Estimates, from a fitted model

Each compound, then its ML-estimated elastic stiffness constant C44 [GPa]
SrCr2CoB2, 66
Ni2.9488Co0.0912Al0.88Ta0.08, 129
Na2SnF6, 20.4
Fe0.4Mn0.6, 118
Li6TaGa3, 34.7
Nb0.86Pb0.14, 51
Cr0.31Co1.69O3, 54
N12Y, 9.1